Machine-learning estimates, not calculations

orthorhombic Cu3Sn(021)/bcc Cr(100) / ML-predicted r²SCAN+rVV10 / W_sep 2.73 J/m^2